crystal & symmetry & case & theory & remark & result \\
\hline
β-Ga$_{2}$O$_{3}$(001) contacted by Hf$_{3}$Rh$_{5}$ & - & - & ML-r²SCAN & - & γ$_{int}$ -0.23 J/m2 \\
Ca$_{2}$PtAu & Fm$\bar{3}$m & - & ML-r²SCAN & - & modulus of rigidity (G) 26.2 GPa \\
Ca$_{2}$Ga$_{3}$GeAu$_{8}$ & R3m & (01$\bar{1}$5)-oriented surface & ML-r²SCAN & - & WF 4.07 eV \\
Zn$_{0.4375}$Hg$_{0.5625}$S/Al$_{0.625}$Ga$_{0.375}$As$_{0.5}$Sb$_{0.5}$, coherently strained to (001)-oriented In$_{0.75}$Al$_{0.25}$As & - & - & ML-HSE06+SOC & this method failed a lab check & valence-band edge of Hg$_{0.5625}$Zn$_{0.4375}$S above that of Al$_{0.625}$Ga$_{0.375}$As$_{0.5}$Sb$_{0.5}$ -0.82 eV \\
ZnAlBiO4 & Pnma & (010) surface & ML-PBEsol & - & IP 5.41 eV \\
Ge$_{3}$H$_{5}$ & P$\bar{4}$3m & - & ML-r2SCAN+rVV10 & - & formation energy per atom 0.19 eV per atom \\
amorphous La67Si29Al4 oxynitride with 17% N & - & - & ML-r²SCAN & a learned potential made the glass & formation energy -3.09 eV per atom \\
ZnMnTe$_{2}$ & R3m & - & ML-DD-RSH-CAM with spin-orbit coupling & - & predicted band gap E$_{g}$ 2.54 eV \\
La$_{2}$Cu$_{3}$Sn$_{5}$ & Cmc2$_{1}$ & (100)-oriented surface & ML-r²SCAN & - & WF 3.95 eV \\
trigonal MgO$_{2}$H$_{2}$(0001)/rock-salt KH(110) interface & - & - & ML-r2SCAN+rVV10 with HSE06 band edges & - & valence-band edge of MgO$_{2}$H$_{2}$ above that of KH -2.04 eV \\
La$_{2}$Y$_{4}$Hf$_{5}$N$_{10}$ & P6/mmm & (0001)-oriented surface & ML-r2SCAN+rVV10 & - & WF 3.37 eV \\
glassy Ni$_{38}$Ta$_{32}$Zr$_{23}$P$_{7}$ & - & - & ML-r²SCAN & a learned potential made the glass; the modulus is about 15% above a fully relaxed glass's & E 123 GPa \\
Se2O2F2 & C2 & - & ML-r2SCAN+rVV10 & - & effective mass of a hole (m*$_{h}$) 1.00 m₀ \\
NaLiCeS$_{3}$ & P2$_{1}$/m & Li antisite on the S site & ML-r2SCAN+rVV10 with HSE06 band edges & further charges may be stable & charge-state transition level (1+/0) referenced to the VBM 1.73 eV \\
BaSr$_{2}$Ga$_{6}$ & P6/mmm & - & ML-r²SCAN & - & Drude plasma frequency 3.14 eV \\
Zn$_{2}$GeS$_{2}$ & Imm2 & - & ML-HSE06 & - & predicted band gap E$_{g}$ 1.51 eV \\
rhombohedral perovskite-structured LaAlO$_{3}$(10$\bar{1}$4) covered by Co(0001) & - & - & ML-r2SCAN+rVV10 with HSE06 band edges & - & Schottky barrier to the conduction band 1.56 eV \\
57.5Ga$_{2}$O$_{3}$-42.5ZrO$_{2}$ glass (mol%) & - & - & ML-r2SCAN+rVV10 & a learned potential made the glass & formation energy -2.48 eV per atom \\
Na2AgAl3(P2S6)3 & C2 & (001) surface & ML-r2SCAN+rVV10 & - & IP 6.10 eV \\
CaZrTeO$_{6}$ & P312 & (0001)-oriented surface & ML-r²SCAN & - & IP 5.97 eV \\
CH$_{5}$O$_{3}$P & P2$_{1}$/c & - & ML-r²SCAN & - & ε$_{s}$ 4.00 \\
Mg$_{3}$In$_{3}$NbSi$_{2}$O$_{14}$ & P321 & - & ML-r²SCAN & - & clamped-ion permittivity ε$_{∞}$ computed with the r2SCAN functional 3.49 \\
Ba$_{2}$SbAs$_{3}$O$_{12}$ & P$\bar{3}$1m & - & ML-HSE06 & - & formation energy per atom -1.83 eV per atom \\
amorphous Sb67La33 oxynitride with 20% N & - & - & ML-r²SCAN & a learned potential made the glass & formation energy -2.00 eV per atom \\